# Machine-learning estimates for known or invented materials

amorphous Al49As42Ta9 oxynitride with 15% N by ML-r2SCAN (remark: a learned potential made the glass) → formation energy -2.4 eV/atom